# Machine-learning estimates for known or invented materials

[ML-r2SCAN] GeTe3As5Ir3Se4 in Pca2_1: high-frequency dielectric constant = 17.2
[ML-HSE06] Cr4Se3O3 in R3: high-frequency dielectric constant = 9.3
[ML-r2SCAN] Ba4PaTi3IrO14 in P-1: high-frequency dielectric constant = 6.15
[ML-HSE06] trisodium phosphate in I-43m: high-frequency dielectric constant = 2.25
[ML-r2SCAN] BaCuGeSi2S7 in P3_1: r2SCAN electronic dielectric constant = 5.66
[ML-r2SCAN] ordered Ge0.8Sn0.2O2 in R3: high-frequency dielectric constant = 3.18
[ML-HSE06] distrontium germanide in P-31m: high-frequency dielectric constant = 12.7
[ML-r2SCAN] Cs2Rb2PdTe2Cl2 in Cmmm: r2SCAN electronic dielectric constant = 4.76
[ML-HSE06] Mg0.5Zn0.5SiO3 orthopyroxene: high-frequency dielectric constant = 2.79
[ML-r2SCAN] Ti13W2O32 in C2: r2SCAN electronic dielectric constant = 6.15
[ML-r²SCAN+U and HSE06] CaNiMnO(PO4)2 in Pnma: high-frequency dielectric constant = 3.60
[ML-HSE06] K5NbO5 in Pbcm: high-frequency dielectric constant = 2.63